# Estimates from a network trained on simulations (not simulated directly)

formula & space group & method & shear modulus [GPa] \\
\hline
SrCaCr$_2$HgTe$_3$S$_3$ & Cc, no. 9 & ML-DFT-r2SCAN & 18.6 \\